Crystal & Space group & Case & Method & Work function φ [eV] \\
\hline
U2Re2Sr3 & C2/m & (20-1) surface & ML-DFT (r2SCAN) & 2.62 \\